Surrogate-model predictions for materials that may not exist

With ML-r²SCAN, we obtain for Zr₃La₂Ca₃Se₁₂ (P1̄) a mean phonon frequency of 136 cm-1. With ML-r2SCAN+rVV10, we obtain for Al₂GeBr₈ (C2/m) a mean phonon frequency of 142 cm-1. With ML-r²SCAN, we obtain for Pr₂GeO₄CN₂ (P1̄) a mean phonon frequency of 441 cm-1. Calculations on RaCaC₂O₆ (P2₁/m) with ML-r²SCAN yield a mean phonon frequency of 524 cm-1. With ML-r2SCAN+rVV10, we obtain for Sr8TiP4Br3Cl3 (P2/m) a mean phonon frequency of 144 cm-1. With ML-r2SCAN+U, we obtain for W4O4(PO4)5 (Cc) a mean phonon frequency of 491 cm-1. With ML-r²SCAN, we obtain for GaTaLi₃NaO₆ (P2₁/c) a mean phonon frequency of 369 cm-1. Calculations on Tb₅AsSe₅ (C2/m) with ML-r2SCAN+rVV10 yield a mean phonon frequency of 128 cm-1. With ML-r²SCAN, we obtain for Sn₂CaP₂ (P4₂mc) a mean phonon frequency of 170 cm-1. With ML-r²SCAN, we obtain for PbCu3TeO7 (Pnma) a mean phonon frequency of 329 cm-1. With ML-r²SCAN, we obtain for BaH2 (Pnma) a mean phonon frequency of 516 cm-1. Calculations on CuN₂H₆I (C2/c) with ML-r2SCAN+rVV10 yield a mean phonon frequency of 1110 cm-1.